Estimates, from a fitted model

Table. ML-estimated total thermal conductivity [W/(m K)].
DyPtSe, 8.7
Mn3Si2Se6, 3.07
CuSiS, 2.25
Ba3CeMn3S11, 1.15
CsAlAs2O7, 2.27
Y2ZnSe4, 2.14
La2ZnS4, 1.38
Y5(ZnSb)2, 3.52
In0.53Sn0.47Te, 0.67
GeTe3As, 0.82
CuBiSBr2, 0.73
Na2Re6PtI2O19, 2.59
CuSbSCl2, 0.95
Ho0.85Yb0.15BO3, 4.81
Rb2Co3H6Se3O16, 1.46
MnAlNi4, 32.1
Pr7Ni2Te2, 1.67
K2Sb8Se13, 0.71
Ba3Sn2Ge4, 5.1
Mn15Mo26, 13.8
Cu3Al2Ge3Se12, 1.55
Ag16Ge3S14, 0.267
K3Cr2As3 (P21/m), 2.38
CaNi2N2 (Ibam), 17.8
ZnGeO3, 7.2
Ca8Re2Mo3O24, 1.94
Ba3KNbSe6, 0.56
CuAsSeO, 1.34
KCr3S5, 2.44
Na0.07K0.93MgBi, 2.24
Ba3SrTe4, 2.67
LaGeTe3 (R-3), 0.75